Estimates from a network trained on simulations for materials that may not exist (not calculations).

| Crystal | Symmetry | Functional | Bulk modulus [GPa] |
|---|---|---|---|
| Ca2RhGe3In4 | P-4m2 | ML-r2SCAN | 63 |